A fitted model's guesses (not calculations)

We ran ML-r2SCAN meta-GGA on Mg2Ti3Sn [R-3m] and found that its unscreened Drude ħω_p is 2.2 eV.
When Ga8Pd [I4/mmm] is calculated with ML-r2SCAN meta-GGA, the density of states at the Fermi energy is 0.36 per eV per atom.
When Sb8S9 [R-3m] is calculated with ML-r2SCAN+rVV10, the inverse volume compressibility is 29 GPa.
We ran ML-r2SCAN meta-GGA on BaSrMn2As2F2 [P4/nmm] and found that its phonon free energy F_ph(100 K) is 27 meV per atom.
When Ti5Ga2F [Amm2] is calculated with ML-r2SCAN meta-GGA, the lowest bulk plasmon energy is 16 eV.
We ran ML-r2SCAN meta-GGA on NaCa2Tl19Se2O16 [P21/c] and found that its DOS effective mass m*_DOS (holes) is 1.9 m_0.
We ran ML-r2SCAN+rVV10 on C16H14BGa6Rb [P-1] and found that its energy separation ΔE to the next valence band is 0.02 eV.
We ran ML-r2SCAN meta-GGA on Ba7Th3Zn7Si11 [P-3m1] and found that its bulk resistivity × electron mean free path is 56 ×10⁻¹⁶ Ω m².
When BaSnCl4 [Cmcm] is calculated with ML-r2SCAN shifted to the HSE06 gap, the ideal PCE at 0.5 μm absorber thickness (direct transitions only) is 0 %.
We ran ML-r2SCAN meta-GGA on La2PdPt3Ge4 [P-4m2] and found that its θ_D is 245 K.
When BaAlSnH [P3m1] is calculated with ML-r2SCAN meta-GGA, the longitudinal piezoelectric e constant maximised over direction is 0.4 C m⁻².
We ran ML-r2SCAN meta-GGA on Ir6PdZnC2 [Cm] and found that its volume-specific absorption cross-section σ_abs/V of a small sphere in H₂O (400–700 nm) is 13 μm²/μm³.
We ran ML-r2SCAN meta-GGA on PtGe2 [Pnnm] and found that its formation energy E_f calculated with spin–orbit coupling (SOC) is -0.3 eV per atom.
When non-crystalline GeO2-WO3-ZrO2-SiO2 (molar ratio 33:30:20:17) is calculated with ML-r2SCAN+rVV10 (remark: a learned potential made the glass), the mean bond length is 1.85 Å.
When NaGdAs2S6 [I-43d] is calculated with ML-r2SCAN meta-GGA, the DOS effective mass m*_DOS (holes) is 3.0 m_0.
When ScCo6Zn5 [Cmmm] is calculated with ML-r2SCAN meta-GGA, the bulk resistivity × electron mean free path is 19 ×10⁻¹⁶ Ω m².
We ran ML-r2SCAN shifted to the HSE06 gap on Na5Sm4Hf4O16F [I-4] and found that its E_onset (direct absorption, α = 1/μm) is 6.1 eV.
When Ce18Y3Hf6O44 [R-3m] is calculated with ML-r2SCAN meta-GGA, the reflectance at 650 nm is 13 %.
When cubic ZnTe(100)/monoclinic V2O5(001) is calculated with ML-r2SCAN+rVV10, the minimum atom–atom distance between film and substrate is 2.0 Å.
When ScNb5B2 [Immm] is calculated with ML-r2SCAN meta-GGA, the longitudinal sound velocity v_L is 6.1 km s⁻¹.
When Sr2PtAl6 [P-3m1] is calculated with ML-r2SCAN meta-GGA, the real dielectric function ε_1(633 nm) is -8.
We ran ML-r2SCAN meta-GGA on MgBe2Se3 [Cc] and found that its C11 is 119 GPa.
We ran ML-r2SCAN+U and HSE06 on MgSrSn2O6 [R3] and found that its refr. index is 1.9.
When the interface between Al3Sc(111) and Mo2N(100) is calculated with ML-r2SCAN+rVV10 (remark: this method failed a lab check), the θ_c is 13 deg.